Estimates for ideal, clean interfaces

According to ML-predicted r2SCAN+rVV10, 3C-Ag (100)/orthorhombic yttrium monosilicide (010) has a work of separation of 1.82 J/m2.

According to ML-predicted r2SCAN+rVV10, monoclinic CuAl (001)/orthorhombic lanthanum scandate (001) (remark: this method failed a lab check: work of separation) has a work of separation of 1.61 J/m2.

At the ML-predicted r2SCAN+rVV10 level, P4/mmm PdHg(101) on P-4m2 CdZnTe2(001) [zincblende (100)] (remark: this method failed a lab check: work of separation) shows a work of separation of 0.8 J/m2.

At the ML-predicted r2SCAN+rVV10 level, La(111) on HfSiO4(101) (zircon structure) (remark: this method failed a lab check: a work of adhesion's change between two substrates) shows a work of separation of 1.89 J/m2.

At the ML-predicted r2SCAN+rVV10 level, cubic LaCd (110)/CuAu-type NbIr (101) shows a work of separation of 2.82 J/m2.

At the ML-predicted r2SCAN+rVV10 level, hexagonal magnesium diboride (10-11)/hexagonal molybdenum ditelluride (0001) (remark: this method failed a lab check: work of separation) shows a work of separation of 0.51 J/m2.

At the ML-predicted r2SCAN+rVV10 level, orthorhombic phosphorus (010)/monoclinic yttrium oxyorthogermanate (20-1) shows a work of separation of 0.36 J/m2.

According to ML-predicted r2SCAN+rVV10, hexagonal SrPd5 (0001)/cubic tetrairon nitride (100) has a work of separation of 4.67 J/m2.

At the ML-predicted r2SCAN+rVV10 level, β-DyH2 (110)/tetragonal Hf3Si2 (100) shows a work of separation of 2.24 J/m2.

At the ML-predicted r2SCAN+rVV10 level, tetragonal Na2HgO2 (001)/tetragonal boron phosphate (100) shows a work of separation of 0.3 J/m2.

At the ML-predicted r2SCAN+rVV10 level, Fm-3m LaMg3(100) on Fm-3m BaF2(111) (remark: this method failed a lab check: work of separation) shows a work of separation of 0.63 J/m2.

At the ML-predicted r2SCAN+rVV10 level, hexagonal dysprosium (0001)/CrB-type nickel monoboride (111) shows a work of separation of 3.73 J/m2.